# Properties predicted by machine learning for known or invented materials (not calculations)

Calculations on a-Ge58Sb20S22 with ML-r²SCAN+rVV10 (remark: a learned potential made the glass) yield a density (d) of 4.88 g/cm³.
With ML-r²SCAN+rVV10, we obtain for a-Ge10Si27Te63 (remark: a learned potential made the glass) a density (d) of 4.54 g/cm³.
Calculations on a-Si0.52Al0.48O1.012N0.499 with ML-r²SCAN+rVV10 (remark: a learned potential made the glass) yield a density (d) of 2.89 g/cm³.
With ML-r²SCAN+rVV10, we obtain for amorphous Ga95Sn5 oxide (remark: a learned potential made the glass) a density (d) of 5.36 g/cm³.
Calculations on a-(SiO2)0.82(La2O3)0.124(WO3)0.056 with ML-r²SCAN+rVV10 (remark: a learned potential made the glass) yield a density (d) of 3.52 g/cm³.
Calculations on a-(ZrO2)0.695(TiO2)0.253(Ta2O5)0.053 with ML-r²SCAN+rVV10 (remark: a learned potential made the glass) yield a density (d) of 5.49 g/cm³.
With ML-r²SCAN+rVV10, we obtain for a-(SiO2)0.802(La2O3)0.132(B2O3)0.066 (remark: a learned potential made the glass) a density (d) of 3.29 g/cm³.
Calculations on a-Si0.73Al0.27O1.073N0.528 with ML-r²SCAN+rVV10 (remark: a learned potential made the glass) yield a density (d) of 2.74 g/cm³.
Calculations on Ni36Sr25Co9P30 metallic glass with ML-r²SCAN (remark: a learned potential made the glass) yield a density (d) of 5.14 g/cm³.
With ML-r²SCAN+rVV10, we obtain for amorphous Co49Nb26Al25 oxide (remark: a learned potential made the glass) a density (d) of 4.65 g/cm³.
Calculations on a-Si0.61Ca0.31Al0.08O0.967N0.455 with ML-r²SCAN+rVV10 (remark: a learned potential made the glass) yield a density (d) of 2.83 g/cm³.
With ML-r²SCAN, we obtain for amorphous Co68Ta14B10Si8 (remark: a learned potential made the glass) a density (d) of 10.16 g/cm³.
With ML-r²SCAN+rVV10, we obtain for a-W20Sb35Te45 (remark: a learned potential made the glass) a density (d) of 6.94 g/cm³.
Calculations on amorphous Sb44As12Se44 with ML-r²SCAN+rVV10 (remark: a learned potential made the glass) yield a density (d) of 5.37 g/cm³.
With ML-r²SCAN+rVV10, we obtain for amorphous Ta44Zr39Hf15Si2 oxide (remark: a learned potential made the glass) a density (d) of 7.12 g/cm³.
With ML-r²SCAN+rVV10, we obtain for a-Ge10Se23S67 (remark: a learned potential made the glass) a density (d) of 2.72 g/cm³.